Compound	Symmetry	System	Method	Remark	Result
MnHfSi	P-62m	Hf–Mn antisite pair, charge: 0	ML-r2SCAN	-	ΔE for site exchange of a nearby atom pair 1.73 eV
HgF2	P-3m1	-	ML-r2SCAN+rVV10	without LO-TO splitting	highest optical phonon frequency at Γ 360 cm^-1
Pd2Rh3V3	Immm	-	ML-r2SCAN	-	E_form -0.31 eV/atom
melt-quenched amorphous Si17.5Al16.7K3.8O62	-	-	ML-r2SCAN with HSE06's shift	a learned potential made the glass; this method failed a lab check	predicted optical band gap (Tauc) 6.27 eV
junction between Cd0.5625Zn0.4375Se and MgTe0.0625Se0.9375, strained to Zn0.625Cd0.375Se (001)	-	-	ML-HSE06 with spin–orbit coupling	this method failed a lab check	hole barrier from Zn0.4375Cd0.5625Se into MgSe0.9375Te0.0625 0.54 eV
Sn3HfO8	P2	-	ML-HSE06	-	E_form -2.15 eV/atom
Cu8Se	P2/m	-	ML-r2SCAN	-	predicted bandgap energy 0.00 eV
KCl	R3m	(01-11) surface	an ML model of the study of adsorption in HSE06+D4 (starting from r2SCAN's structures)	-	adsorption energy of oxygen from HSE06 with the D4 dispersion correction 2.84 eV